Please note that all values here are machine-learned estimates of the indicated method's results, not actual calculations or measurements. Some random noise has been added.

Turning to one Fe atom in an interstitial position paired with an extra F atom between lattice sites at nearest-neighbour distance in 3C-SiC, the ML-HSE06 binding energy (neutral pair relative to its separate neutral parts, positive if bound) amounts to 2.5 eV.
Turning to the W_i defect at the plane of contact between Nb3Au2 and SiGe(110) (remark: an idealized interface), the ML-r2SCAN bulk-to-interface segregation energy amounts to -3.8 eV.
At the ML-HSE06 level, the binding energy for the nearest-neighbour pair of an interstitial Mn atom and the Sc interstitial in bixbyite Y2O3 (remark: all defects neutral) is 0.62 eV.
Modelling substitutional Ga on the Ge site at the junction of TiNiGa (relaxed from COD 1522447) and Ge(110) (remark: an idealized interface) with ML-r2SCAN, one finds that the bulk-to-interface segregation energy is -0.4 eV.
The energy of segregation (dopant at the optimal interface site minus dopant in the semiconductor) that ML-r2SCAN assigns to the Zr5Ge3/SiGe(001) interface with a single B atom replacing Si (remark: an idealized interface) is -0.9 eV.
Property: bulk-to-interface segregation energy; system: an extra Pt atom between lattice sites at the interface of Al on Si(110) (remark: an idealized interface); ML-r2SCAN value: -3.64 eV.
The relaxed work of separation that ML-r2SCAN assigns to the interface between Os(0001) and ReB2(11-20) (rhenium diboride structure) containing 6.7 Mn atoms per square nanometre (remark: not checked against measurements) is 4.93 J/m2.
We report the ML-HSE06 binding energy (neutral pair relative to its separate neutral parts, positive if bound) for monoclinic ZrO2 with a single Pd interstitial sitting right next to interstitial Cu as 0.50 eV.
Estimated work of separation (relaxed separated slabs minus the joined interface, per unit area, with the impurity on its preferred side) for the CuAu(101)/TiSi(210) (FeB structure) interface with 6.2 atoms/nm² of C (remark: not checked against measurements) (ML-r2SCAN): 1.52 J/m2.
Based on ML-r2SCAN, the solute segregation energy (energy with the dopant at its preferred interface site less that with it in the semiconductor) for an extra Ag atom between lattice sites at the TiCu/Si(001) interface (remark: an idealized interface) is estimated at -2.8 eV.
In the case of interstitial Fe and the Mn-on-Ge substitution on neighbouring sites in SiGe, the complex binding energy (sum of the two neutral formation energies minus that of the neutral pair) from ML-HSE06 is 2.15 eV.
In this work, the segregation energy (minimum dopant energy over interface sites minus its energy within the semiconductor) for a single Na interstitial at an interface site in the Ca5Si3/Ge(001) stack (remark: an idealized interface) at the ML-r2SCAN level is about -0.9 eV.
The ML-r2SCAN result for the dopant segregation energy (positive if the dopant prefers the semiconductor interior to every interface site) of an interstitial Na atom at the plane of contact between ScAl3 and SiGe(001) (remark: an idealized interface) is -2.01 eV.
The ML-r2SCAN prediction for the relaxed interfacial work of separation of an overlayer of Cu(111) on MnP-type NiSi(011) with Cl at 0.21 monolayer coverage at the buried interface (remark: not checked against measurements) is 0.56 J/m².
In the ML-r2SCAN+rVV10 description of the Pt(001)/SrMoO4(112) (scheelite structure) interface with 1.0e15 Cr atoms per square centimetre (remark: this method failed a lab check: a work of adhesion's change between two substrates), the work of separation (relaxed, with the impurity staying on whichever surface gives the lower energy) is 1.7 J/m2.
If you need the interfacial work of separation for a layer of TiN(001) on a substrate of TiSi2(001) (C49 structure) with a sheet density of 7.4e14 B atoms per cm² sandwiched between them (remark: this method has passed no lab check, and failed one on pairs that react), ML-r2SCAN+rVV10 gives 2.1 J/m2.
